## AlBe on HfO₂, with 4.5 O/nm² at the interface
ML-r²SCAN results
remark: a learned potential made the glass; this method failed a lab check
effective work function: 3.52 eV

## BaMnBr6 [I-42m]
ML-r2SCAN+U+rVV10 results
mh*: 1.63 m_e

## amorphous Si89Sc7Ta4 oxynitride with 29% N
ML-r²SCAN results
remark: a learned potential made the glass
per-atom formation energy: -2.32 eV per atom

## VSe₂/ML SnSe junction
ML-r2SCAN+rVV10 with HSE06 band edges results
remark: this method failed a lab check
ΦBn: 1.46 eV

## Al₅GaFe₆ [No. 6]
ML-r²SCAN results
bare plasma frequency ωpl: 1.99 eV

## crystalline Re₃Zn on HfO₂, with 7 O/nm² at the interface
ML-r²SCAN results
remark: a learned potential made the glass
unrelaxed W_sep: 2.15 J/m^2

## ZrHgTl₂Se₄ [No. 121]
ML-HSE06 results
enthalpy of formation: -0.78 eV per atom

## Cd₆Te₃Se₂S [No. 33]
ML-r2SCAN and r2SCAN+rVV10 results
ε(0): 10.3

## Amm2 KNbO3(010) on Fm-3m CeO2(110)
ML-r2SCAN+rVV10 results
remark: this method failed a lab check
separation work: 1.03 J/m^2

## NaGd₃O₃ [No. 12]
ML-r²SCAN results
remark: without LO-TO splitting
highest phonon wavenumber at q = 0 (without LO–TO splitting): 443 cm-1

## LiVSe2 [C2/m]
ML-r2SCAN+rVV10 results
predicted band gap Eg: 0.09 eV

## Bi₂CuPa₆ [No. 189]
ML-r²SCAN results
shear modulus: 39.4 GPa

## non-crystalline Zn–Ga–In–Zr–O (14.1 at.% Zn, 13.7 at.% Ga, 7.1 at.% In, 6.6 at.% Zr and 58.5 at.% O)
ML-r2SCAN+rVV10 results
remark: a learned potential made the glass
energy of formation ΔEf: -2.15 eV per atom

## LaScO₃/BaGeO₃ interface, coherently strained to (001)-oriented SrTiO₃
an ML model of a dielectric-dependent hybrid+SOC results
remark: this method failed a lab check
Ev(LaScO₃) - Ev(BaGeO₃): 0.03 eV

## MoInN₃ [No. 161]
ML-G0W0 with spin-orbit coupling results
predicted band gap Eg: 1.71 eV

## SnCo₃Sr₂S₃ [No. 31], Co_Sn + Sn_Co antisite pair, charge: 0
ML-r²SCAN results
total energy change on exchanging the positions of two nearby atoms: 2.27 eV

## AlSn₃ [No. 115], 300 K
ML-r²SCAN results
lattice thermal conductivity κ_pure of isotopically pure material: 17.4 W/(m K)

## crystalline Nb₃Be on ZrO₂
ML-r²SCAN results
remark: a learned potential made the glass
unrelaxed W_sep: 3.54 J/m^2

## amorphous P74Y13N13
ML-r²SCAN results
remark: a learned potential made the glass
energy of formation ΔEf: -0.53 eV per atom

## amorphous N43Nb36Si21 at 3.314 g/cm³
ML-r2SCAN+rVV10 results
remark: a learned potential made the glass
energy of formation ΔEf: -0.64 eV per atom

## phenacite (beryllium orthosilicate), (011̄2) slab, from the bulk band edges
ML-HSE06 results
ionization potential (IP): 8.95 eV

## BiInRh₂Nb₂ [No. 122]
ML-HSE06 results
predicted band gap Eg: 0.95 eV

## ScFeSe₃ [No. 141], (100) slab
ML-RPBE results
RPBE-calculated hydrogen adsorption energy ΔE_H*: 0.36 eV

## non-crystalline Al–Si–Mg–O (25.8 at.% Al, 9 at.% Si, 4.3 at.% Mg and 60.9 at.% O)
an ML model of a learned potential results
density: 2.74 g/cm3